Values estimated by a neural network for real and hypothetical materials

Calculations on ZnIn3B2Ir8Pd4 (space group P4/mmm) with ML-DFT (r2SCAN) yield a density of states at the Fermi level with spin-orbit coupling of 0.587 per eV per atom.
Calculations on Hf2MoNi (space group P4/mmm) with ML-DFT (r2SCAN) yield a density of states at the Fermi level with spin-orbit coupling of 0.78 per eV per atom.
With ML-DFT (r2SCAN), we obtain for MnIn3AgSn4 (space group R3m) a density of states at the Fermi level with spin-orbit coupling of 0.425 per eV per atom.
With ML-DFT (r2SCAN), we obtain for Sr2Ir2Sn (space group C2/c) a density of states at the Fermi level with spin-orbit coupling of 0.198 per eV per atom.
Calculations on SiMnRh2 (space group I4/mmm) with ML-DFT (r2SCAN) yield a density of states at the Fermi level with spin-orbit coupling of 0.225 per eV per atom.
With ML-r2SCAN+U, we obtain for SrAmNbO4 (space group Cm) a density of states at the Fermi level with spin-orbit coupling of 0.317 per eV per atom.
Calculations on Mg5UZn3SiAu3 (space group I4mm) with ML-DFT (r2SCAN) yield a density of states at the Fermi level with spin-orbit coupling of 0.337 per eV per atom.
Calculations on YbCu3Ni6Sn (space group P-62m) with ML-DFT (r2SCAN) yield a density of states at the Fermi level with spin-orbit coupling of 1.17 per eV per atom.